Estimates, from a fitted model

# ML-estimated elastic constant C33 [GPa]; ML-estimated highest optical phonon frequency [meV]; ML-estimated thermal conductivity [W/(m K)]
Mg0.044Hf0.044Al0.8664Ga0.0456N: 338 100 11.2
TaAl₂: 280 52 22.4
Ga0.4Sc0.6N: 346 86 6.9
V₅GeB₂: 397 82 28.6
Hf0.8Zr0.2: 181 17 22.6
YLiI₄: 25.8 30 0.67
CaTi2: 86 31 18.6
MnPd₂.₈₂Cl₀.₁₈: 200 29 23.8
Pr₂As₅F₂₁: 44.1 83 0.88
Zn0.92Ba0.08O2H2: 59 420 3.60
Ba₂MoO₄: 197 75 8.3
Ba₆SrGe₂H₂O₁₂: 127 170 1.05
Mg2MnO4: 235 84 6.3
Cu₀.₄Re₀.₆: 422 29 47.4
Mg₀.₀₄₄Hf₀.₀₃₃Zr₀.₀₁₁Al₀.₉₁₂N: 334 100 13.7
Sn0.94Ge0.06S2: 31.2 45 3.17
Sr(HO)2: 35.5 490 8.1
Sr₀.₁₅Ta₄.₈₅Si₃: 344 56 15.4
Nb0.7848V0.1962B2: 440 110 69
ErNbO₄: 301 100 2.92
YCu₂B₂N: 249 120 17.1
Yb0.92Lu0.08BrS: 42.9 38 1.70
Fe₀.₉₄Ca₀.₀₆: 243 42 24.5
Ba₀.₇₅Ca₂.₂₅TaMoO₈.₅: 162 110 1.30